Machine-learning estimates, not calculations

| formula | functional | remark | result |
|---|---|---|---|
| film of Bi(0001) on Ag(110) | ML-r2SCAN+rVV10 | - | separation work 1.1 J/m^2 |
| film of TiH2(101) on HfSi(110) | ML-r2SCAN+rVV10 | - | separation work 2.1 J/m^2 |
| film of YGe(010) on MgB2(10-11) | ML-r2SCAN+rVV10 | - | separation work 2.3 J/m^2 |
| film of Tm(0001) on MnPt(110) | ML-r2SCAN+rVV10 | - | separation work 3.6 J/m^2 |
| film of HgCdTe2(112) [zincblende (110)] on YBO3(100) | ML-r2SCAN+rVV10 | - | separation work 0.8 J/m^2 |
| Be(0001) on YF3(010) (β-YF3 structure) | ML-r2SCAN+rVV10 | this method failed a lab check: a work of adhesion's change between two substrates | ideal work of separation (W_sep) 0.3 J/m^2 |
| film of Zn(0001) on Ac(100) | ML-r2SCAN+rVV10 | - | separation work 1.9 J/m^2 |
| film of BaNbO3(100) on RuAs2(101) | ML-r2SCAN+rVV10 | this method failed a lab check: work of separation | separation work 2.2 J/m^2 |
| Mg(0001) on top of N-ended TaN(0001) (tungsten carbide type) | ML-r2SCAN+rVV10 | this method has passed no lab check, and failed one on pairs that react | ideal work of separation (W_sep) 4.4 J/m^2 |
| Fm-3m HoS(100) on Pnma NaMgF3(101) | ML-r2SCAN+rVV10 | this method failed a lab check: work of separation | separation work 1.2 J/m^2 |
| film of perovskite CaSnO3(010) on Ca3Ti2O7(100) | ML-r2SCAN+rVV10 | - | separation work 2.9 J/m^2 |
| film of monoclinic BiVO4(010) on SiO2(110) [I-42d] | ML-r2SCAN+rVV10 | - | separation work 2.2 J/m^2 |